# A fitted model's guesses for known or invented materials

ML-r²SCAN+rVV10 run on non-crystalline 39La₂O₃–36Y₂O₃–25Li₂O (mol%) (remark: a learned potential made the glass) finished: modulus of elasticity in tension = 85 GPa
ML-r²SCAN+rVV10 run on non-crystalline Si₆₁N₂₆C₈H₅ (mass density 2.467 g cm⁻³) (remark: a learned potential made the glass) finished: modulus of elasticity in tension = 154 GPa
ML-r²SCAN+rVV10 run on non-crystalline Ag₁₅Te₇₈S₇ (remark: a learned potential made the glass) finished: modulus of elasticity in tension = 25.8 GPa
ML-r²SCAN+rVV10 run on non-crystalline Ge₀.₆₂B₀.₂₆Hf₀.₁₂O₁.₄₅₄N₀.₂₇₇ (remark: a learned potential made the glass) finished: modulus of elasticity in tension = 66 GPa
ML-r²SCAN+rVV10 run on amorphous Zr45S35Se20 (remark: a learned potential made the glass) finished: modulus of elasticity in tension = 86 GPa
ML-r²SCAN+rVV10 run on amorphous Si47Y41Ni12 oxynitride with 43% N (remark: a learned potential made the glass) finished: modulus of elasticity in tension = 124 GPa
ML-DFT-r2SCAN run on a-Ti₆₃Fe₁₈Hf₁₉ (remark: a learned potential made the glass; the modulus is about 15% above a fully relaxed glass's) finished: modulus of elasticity in tension = 87 GPa
ML-r²SCAN+rVV10 run on amorphous Si95Zr5 oxynitride with 68% N (remark: a learned potential made the glass) finished: modulus of elasticity in tension = 197 GPa
ML-r²SCAN+rVV10 run on amorphous Ti84Y16 oxide (remark: a learned potential made the glass) finished: modulus of elasticity in tension = 124 GPa
ML-r²SCAN+rVV10 run on non-crystalline Ge₂₁Se₆₆S₁₃ (remark: a learned potential made the glass) finished: modulus of elasticity in tension = 12.4 GPa
ML-DFT-r2SCAN run on amorphous Zr45Ga38In17 (remark: a learned potential made the glass; the modulus is about 15% above a fully relaxed glass's) finished: modulus of elasticity in tension = 95 GPa
ML-DFT-r2SCAN run on a-Al₅₃Co₃₀Y₁₇ (remark: a learned potential made the glass; the modulus is about 15% above a fully relaxed glass's) finished: modulus of elasticity in tension = 106 GPa